Rough figures, taken from calculations and perturbed at random

[approximate r2SCAN] AlN, C_int, q = -2, wurtzite (remark: In r2SCAN a form with the displaced host atom further from the guest, or the host further rearranged, lies up to 0.1 eV below the lowest compact form): rate-limiting migration barrier (in all three dimensions) = 1.75 eV
[approximate HSE06] α-Al2O3, nearest-neighbor pair of an O interstitial and Ge in place of one Al atom: CBM-referenced depth of ε(-1/-3) = 2.2 eV
[approximate HSE06] α-quartz SiO2, substitutional P on the Si site next to the C-on-O substitution (remark: C_O–P_Si(-1) is lower with its parts further apart; C_O–P_Si(-3) has rearranged away from the named sites; the host may rearrange around C_O–P_Si(-3); C_O–P_Si(-3) may not be converged; at or just beyond a band edge in HSE06): E(-1/-3) − E_VBM = 7.81 eV
[approximate HSE06] Hf0.5Zr0.5O2 in hafnia's polar orthorhombic form, with Hf and Zr in alternate (001) planes, Ga on Hf's site next to N on O's site: transition level above valence band (+2/+1) = 1.96 eV
[approximate HSE06] wurtzite GaN, Mn-on-Ga substitution as a nearest neighbour of one As atom in place of a host N atom: energy of the +1/0 transition above the valence band top = 1.56 eV
[approximate HSE06] HfO2 in Pca21, nearest-neighbour pair of the Y_Hf substitutional defect and La substituting for Hf: 0/-2 transition level relative to the CBM (downward) = 4.64 eV
[approximate HSE06] zinc-blende GaSb in F-43m, Si on the Sb site next to a vacancy on the Ga site (remark: Si_Sb–v_Ga can rearrange into a lower defect): position of the -2/-3 level above the VBM = 0.97 eV
[approximate HSE06] 4H-SiC in P63mc, nearest-neighbor pair of Sc on the Si site and N on the C site: binding energy (positive if they attract) (between neutral defects) = 3.95 eV
[approximate HSE06] silicon, nitrogen substituting for silicon next to a C_i interstitial: binding energy (positive if they attract) (N_Si(0) + C_i(0) → N_Si–C_i(0)) = 2.95 eV
[approximate r2SCAN] Y2O3 in Ia-3, Ga migration by the vacancy mechanism, bixbyite, on Y's site, paired with a vacancy of Y, charge -3: hopping barrier for long-range diffusion (in all three dimensions) = 2.62 eV
[approximate r2SCAN] Si3N4, B atom at an interstitial site in the +1 charge state, β-phase: diffusion barrier (along [0 0 1]) = 1.18 eV
[approximate HSE06] bixbyite Sc2O3, Mg on Sc's site next to a vacancy of O: binding energy (positive if they attract) (Fermi level at the conduction band's bottom) = -0.4 eV
[approximate HSE06] zinc-blende InP, O on P's site next to a vacancy of In (remark: O_P–v_In can rearrange into a lower defect; v_In(0) can rearrange into a lower defect; the host may rearrange around v_In(0); v_In can rearrange into a lower defect): binding energy (positive if they attract) (between neutral defects) = 1.94 eV
[approximate HSE06] zinc-blende GaAs, C_As-V_Ga pair (remark: C_As–v_Ga can rearrange into a lower defect; v_Ga can rearrange into a lower defect): binding energy (positive if they attract) (C_As(-1) + v_Ga(-2) → C_As–v_Ga(-3)) = -0.67 eV
[approximate HSE06] InGaZnO4 in P2/m, Hf atom occupying an In site paired with a V_In vacancy, an ordered alloy (remark: Hf_In–v_In can rearrange into a lower defect; the host may rearrange around v_In(0)): E_B (neutral) = 1.82 eV
[approximate HSE06] β-Ga2O3, one Fe atom in place of a host Ga atom directly beside Li substituting for Ga: energy of the -1/-2 transition above the valence band top = 1.91 eV
[approximate HSE06] rutile SnO2, single Nb atom replacing Sn as a nearest neighbour of an empty Sn lattice site (remark: Nb_Sn–v_Sn can rearrange into a lower defect; v_Sn can rearrange into a lower defect): stabilization energy of the pair in Nb_Sn(+1) + v_Sn(-3) → Nb_Sn–v_Sn(-2) = 3.21 eV